Estimates for ideal, clean interfaces

{"formula": "marcasite-type CuSe2(101) with a tetragonal PaAs2(001) overlayer", "xc": "ML-predicted r²SCAN+rVV10", "work per unit area to separate the interface into two free surfaces [J/m²]": 0.88}
{"formula": "Fm-3m Co(110) on Pnma CaH2(100)", "xc": "ML-predicted r²SCAN+rVV10", "remark": "this method failed a lab check: work of separation", "work per unit area to separate the interface into two free surfaces [J/m²]": 2.29}
{"formula": "rock-salt TbAs(100) with a hexagonal NbSe2(0001) overlayer", "xc": "ML-predicted r²SCAN+rVV10", "work per unit area to separate the interface into two free surfaces [J/m²]": 0.8}
{"formula": "Ti(0001) on N-ended TaN(11−21) (ε-TaN structure)", "xc": "ML-predicted r²SCAN+rVV10", "remark": "this method has passed no lab check, and failed one on pairs that react", "reversible work per unit area to separate the interface into two free surfaces [J/m²]": 5.03}